* Ca3Ge in No. 221, Ca vacancy hopping, path: the easiest: ML-r2SCAN on a learned potential's paths migration barrier 0.36 eV
* Bi3Se4(0001) surface in No. 166: ML-r2SCAN+rVV10 work function Φ 4.63 eV
* palladium (001)/lithium phosphate (110) (lithiophosphate type) interface: ML-r2SCAN+rVV10 with HSE06 band edges n-type SBH 5.02 eV
* Ac2LaAl9O18 in No. 91, temperature: 300: ML-r²SCAN mean κ_lat at 300 K with no phonon–isotope scattering (r2SCAN phonon BTE) 4.8 W m-1 K-1